These calculated values have been blurred a little, so none is exact

wurtzite GaN, P_N substitutional defect and a single Sn atom replacing Ga on neighbouring sites / approximate HSE06 / binding energy for all-neutral constituents: -0.07 eV
ferroelectric orthorhombic HfO2, nearest-neighbor pair of a Sr_Hf substitution and Al in place of one Hf atom / approximate HSE06 / binding energy of the complex formed via Al_Hf(-1) + Sr_Hf(-2) → Al_Hf–Sr_Hf(-3): 0 eV